Machine-learning estimates, not calculations

formula & space group & case & functional & result \\
\hline
monoclinic HfO2 & - & I_O-Sc_Hf pair & estimated HSE06 & binding energy (attraction positive) for I_O(+1) + Sc_Hf(-1) → I_O–Sc_Hf(0) 0.82 eV \\
theta-Al2O3 & - & As_Al-Ga_Al pair & ML-estimated HSE06 & fixed-charge binding energy (q = -2) 0.03 eV \\
wurtzite GaN & P63mc & extra F atom between lattice sites next to Na at an interstitial site & ML-predicted HSE06 & binding energy (positive if they attract) (F_i(0) + Na_i(+1) → F_i–Na_i(+1)) 0.47 eV \\
β-SiC & - & Bi on the Si site paired with a K_i interstitial & ML-estimated HSE06 & stabilization energy of the pair in Bi_Si(+1) + K_i(+1) + 2 e⁻ → Bi_Si–K_i(0) -0.26 eV \\